- monolayer SnO on graphite: ML-r2SCAN+rVV10 unrelaxed W_sep 0.2 J m⁻²
- HfSiS–monolayer antimonene interface: ML-r2SCAN+rVV10 unrelaxed W_sep 0.3 J m⁻²
- monolayer PdSe2 on TaS2: ML-r2SCAN+rVV10 unrelaxed W_sep 0.3 J m⁻²
- TiTe2–monolayer SnS interface: ML-r2SCAN+rVV10 unrelaxed W_sep 0.3 J m⁻²